ML-r²SCAN+rVV10 predicts that P-3m1 Sc2C(0001) on Pm-3m NiAl(111) (remark: this method failed a lab check) has a work of separation of 3.34 J/m².
ML-r²SCAN+rVV10 predicts that copper indium diselenide (110)/Ti2GaN (10-10) (remark: this method failed a lab check) has a work of separation of 1.08 J/m².
ML-r²SCAN+rVV10 predicts that P4/mmm FeNi(101) on P63/mcm Ti5Si3(0001) (remark: this method failed a lab check) has a work of separation of 4.04 J/m².
ML-r²SCAN+rVV10 predicts that nickel monosilicide (111)/barium oxide (100) (remark: this method failed a lab check) has a work of separation of 1.51 J/m².
ML-r²SCAN+rVV10 predicts that TiW (110) [bcc (110)]/rhombohedral barium titanate (11-20) (remark: this method failed a lab check) has a work of separation of 2.36 J/m².
ML-r²SCAN+rVV10 gives AuSn4 (010)/neodymium oxybromide (001) (remark: this method failed a lab check) a work of separation of 0.26 J/m².
ML-r²SCAN+rVV10 predicts that iridium oxide (110)/Ca4As2O (001), coincidence cell 2 (remark: this method failed a lab check) has a work of separation of 2.01 J/m².
ML-r²SCAN+rVV10 gives LiAlGe (110)/cubic zirconia (111) (remark: this method failed a lab check) a work of separation of 0.92 J/m².
ML-r²SCAN+rVV10 gives NdMg2 (111)/silver aluminum selenide (101) (remark: this method failed a lab check) a work of separation of 1.78 J/m².
ML-r²SCAN+rVV10 gives Pm-3m CoAl(110) on Pm-3m CsPbF3(100) (remark: this method failed a lab check) a work of separation of 0.71 J/m².
ML-r²SCAN+rVV10 predicts that thorium mononitride (100)/PaAs (100) (remark: this method failed a lab check) has a work of separation of 1.79 J/m².
ML-r²SCAN+rVV10 predicts that VRh3 (100)/calcium hydride iodide (001) (remark: this method failed a lab check) has a work of separation of 0.81 J/m².
ML-r²SCAN+rVV10 predicts that P4/nmm SrHBr(001) on Fm-3m MgS(100) (remark: this method failed a lab check) has a work of separation of 0.29 J/m².
ML-r²SCAN+rVV10 predicts that Co2FeSi (111)/platinum diphosphide (100) (remark: this method failed a lab check) has a work of separation of 3.65 J/m².
ML-r²SCAN+rVV10 predicts that aluminum fluoride (0001)/copper germanide (100) (remark: this method failed a lab check) has a work of separation of 0.80 J/m².
ML-r²SCAN+rVV10 gives P-3m1 Ge2Sb2Te5(0001) on Pn-3m SiC2N4(111) (remark: this method failed a lab check) a work of separation of 0.49 J/m².